Values estimated by a neural network for real and hypothetical materials (not simulated directly):

When a Mg (0001)/tugarinovite-structured WO2 (111) stack is calculated with ML-r2SCAN+rVV10 (remark: this method failed a lab check), the interfacial cleavage energy is 1.6 J/m^2.